formula	symmetry	system	method	remark	result
amorphous 24La2O3·37.7HfO2·32.5SrO·5.8Ta2O5	-	-	ML-r2SCAN+rVV10	a learned potential made the glass	formation energy relative to the pure elements -3.6 eV per atom
rhombohedral RbAcSeS	R3m, rhombohedral	(11-20) facet	ML-r2SCAN+rVV10	-	ionization potential (IP) 4.4 eV
monoclinic NbO(AsO4)	Cm, monoclinic	-	ML-r2SCAN meta-GGA	-	estimated band gap 3.5 eV
a-W27Sn23Se50	-	-	ML-r2SCAN+rVV10	a learned potential made the glass	mass density ρ_m 7.4 g/cm^3
trigonal NaTlNiCl6	P-31c, trigonal	-	ML-HSE06 hybrid DFT	-	estimated band gap 3.3 eV
VSb2/AlN(10-10) interface	-	-	ML-r2SCAN with HSE06 band edges	this method failed a lab check	electron barrier height 2.4 eV
monoclinic Mn4Al3Ag2Au	C2/m, monoclinic	-	ML-r2SCAN meta-GGA	-	plasma energy ħω_p 3.7 eV
Al20Ga7Ni3Ir3Rh2	R-3m	neutral Ir vacancy, Ir-rich	ML-r2SCAN meta-GGA	-	energy of formation 3.8 eV
amorphous Te36Al34Hf30 oxide	-	-	ML-r2SCAN+rVV10	a learned potential made the glass	elastic modulus 90 GPa
hexagonal PrBiO3	P6_3cm, hexagonal	(11-20) facet	ML-r2SCAN meta-GGA	4f levels left out	ionization potential (IP) 5.1 eV
NaLu2TiCoO7	P21	-	ML-r2SCAN+rVV10	-	estimated band gap 1.3 eV
rhombohedral Al10SiAg3O16	R3c, rhombohedral	-	ML-r2SCAN meta-GGA	-	ΔE_f -2.8 eV per atom
ScGeBO5	P31	-	ML-HSE06, on the structure from r2SCAN	-	optical dielectric constant ε_∞ calculated with HSE06 3.3
trigonal Ba2CaH6	P-3m1, trigonal	-	ML-HSE06 hybrid DFT	-	estimated band gap 3.2 eV
amorphous 41.8Nb2O5·58.2HfO2	-	-	ML-r2SCAN+rVV10	a learned potential made the glass	formation energy relative to the pure elements -3.2 eV per atom
a-Ge47Se41S12	-	-	ML-r2SCAN+rVV10	a learned potential made the glass	elastic modulus 29 GPa
orthorhombic RbNbV2O8	Pnma, orthorhombic	-	ML-r2SCAN+U	-	elastic shear modulus 21 GPa
triclinic CuSn(BO3)2	P-1, triclinic	(10-1) facet	ML-r2SCAN meta-GGA	-	surface formation energy 0.8 J m⁻²
a-Si0.75Ti0.21Al0.04O1.367N0.408	-	-	an ML model of a learned potential	-	ρ_mass 2.7 g/cm^3
Fm-3m Na2Se(111) on I-42d CuGaS2(110), fit 2	-	-	ML-r2SCAN+rVV10 with HSE06 band edges	-	valence band step from CuGaS2 to Na2Se -0.1 eV
tetragonal Ca3Tb4Y8Pt3Au27	I4mm, tetragonal	-	ML-r2SCAN meta-GGA	-	ΔE_f -0.9 eV per atom
YSc2Pd2	P4/mbm	-	ML-r2SCAN meta-GGA	-	plasma energy ħω_p 2.6 eV
Hg0.375Mg0.625Se0.0625Te0.9375/CdSe1−xTex (x = 0.625) heterostructure, pseudomorphic on CdTe(001)	-	-	ML-HSE06+SOC	this method failed a lab check	valence band step from CdSe0.375Te0.625 to Hg0.375Mg0.625Se0.0625Te0.9375 -0.1 eV
cubic Y2S3	Ia-3, cubic	migration of the S vacancy, ion charge: -2, path: the easiest	ML-r2SCAN on a learned potential's paths	-	migration barrier 1.2 eV